TiW3 (Immm)
functional: ML-PBEsol + SOC
room-temperature resistivity: 11.0 μΩ-cm